- CsRbAcSbTe4 (Ibca): ML-hybrid DFT (HSE06) estimated E_g 1.70 eV
- GaSb/In0.0625Ga0.9375As0.3125Sb0.6875 interface grown on InP(110): ML-HSE06+SOC (remark: this method failed a lab check) hole barrier from the first layer into the second layer 0.26 eV
- amorphous InSiZnOx (In:Si:Zn = 84:13:3): ML-DFT (r2SCAN) (remark: a learned potential made the glass) ε_s 14.6
- amorphous In53Sn35N12 oxide: ML-r²SCAN+rVV10 (remark: a learned potential made the glass) energy of formation -1.79 eV per atom
- SrTa2O6 (Pbcn), missing tantalum atom, in the growth environment that most promotes this defect: ML-r²SCAN with HSE06 band edges (remark: further charges may be stable) formation energy for E_F in the middle of the band gap 4.91 eV
- NaMn4CoBi4 (C2/m): ML-DFT (r2SCAN) bare plasma frequency ω_pl 2.56 eV
- Ni5Pt (Cm), (10-1) surface: ML-DFT (r2SCAN) surface energy σ 2.15 J m-2
- PtOF2 (Pca21), (120) surface, from the bulk band edges: ML-hybrid DFT (HSE06) VBM depth below vacuum 9.35 eV
- Ba2SiF8 (C2/m): ML-hybrid DFT (HSE06) optical permittivity ε_opt 2.11
- CuZr on an a-ZrO2 substrate: ML-DFT (r2SCAN) (remark: a learned potential made the glass; this method failed a lab check) Φ_m,eff 3.72 eV
- Sr3FeSn2Se9 (P-3m1): ML-hybrid DFT (HSE06) estimated E_g 0.00 eV
- CdZn4Te5 (P3m1): ML-r²SCAN+rVV10 bulk elastic modulus 49.2 GPa
- Li2Se2S7 (Pnma): ML-GW (G₀W₀@r²SCAN) estimated E_g 3.18 eV
- Zr3W on an a-SiO2 substrate: ML-DFT (r2SCAN) (remark: a learned potential made the glass; this method failed a lab check) Φ_m,eff 3.60 eV
- Ti3TcO (P4/nmm), (001) surface: ML-DFT (PBEsol) workfunction 2.57 eV
- amorphous C61Ta39 at 2.506 g/cm³: ML-r²SCAN+rVV10 (remark: a learned potential made the glass) energy of formation -0.03 eV per atom
- amorphous Co57Ba43 oxynitride with 24% N: ML-DFT (r2SCAN) (remark: a learned potential made the glass) ε_s 14.6
- amorphous Ge–Te–Se–S (22 at.% Ge, 7 at.% Te, 34 at.% Se and 37 at.% S): ML-r²SCAN+rVV10 (remark: a learned potential made the glass) mass density 3.52 g cm⁻³
- Al2SnS4 (I422), sulfur-on-aluminum antisite: ML-r²SCAN+rVV10 with HSE06 band edges (remark: further charges may be stable) (0/1-) charge transition level above the VBM 0.62 eV
- stack of two HgBr2 monolayers: ML-r²SCAN+rVV10 (remark: this method failed a lab check) work of adhesion (W_ad) 0.234 J m-2
- Rb3AsTeS3 (Pnma): ML-DD-RSH-CAM with spin-orbit coupling estimated E_g 3.85 eV
- Na in the Al matrix (T = 700 K): ML-DFT (r2SCAN) grain boundary segregation free energy -0.77 eV
- Ba7LaTa15TcO48 (P4/nmm), (102) surface: ML-DFT (r2SCAN) VBM depth below vacuum 4.73 eV
- amorphous Hf-Nb-O-N (cation ratio Hf:Nb = 71:29, N/(N+O) = 0.4): ML-r²SCAN+rVV10 (remark: a learned potential made the glass) E 156 GPa
- tetragonal Sr4As2O(001)/kesterite-type Cu2ZnSnS4(100) heterointerface: ML-r²SCAN+rVV10 with HSE06 band edges hole barrier from the film into the substrate 0.52 eV
- TlAuCl4 (C2/c): ML-r²SCAN and r²SCAN+rVV10 optical permittivity ε_opt 4.21
- Ca2NbN3 (C2/c), Ti on Nb's site: ML-r²SCAN with HSE06 band edges (remark: further charges may be stable) (0/1-) charge transition level above the VBM 0.32 eV
- Cs2ZrW2TeO12 (C2/m), (101) surface: ML-DFT (r2SCAN) VBM depth below vacuum 5.21 eV
- amorphous Nb–C (34 at.% Nb and 66 at.% C, mass density 3.122 g cm⁻³): ML-r²SCAN+rVV10 (remark: a learned potential made the glass) energy of formation 0.32 eV per atom
- Rh2S2IBr (Cm): ML-r²SCAN+rVV10 mean κ_lat at 300 K with no phonon–isotope scattering (r2SCAN phonon BTE) 12.7 W m-1 K-1
- V4PGaTe2 (P-6m2): ML-DFT (r2SCAN) heat of formation -0.49 eV per atom
- CdSe0.3125Te0.6875/InAs0.4375P0.375Sb0.1875 on GaSb(001): ML-HSE06+SOC (remark: this method failed a lab check) hole barrier from the first layer into the second layer -0.14 eV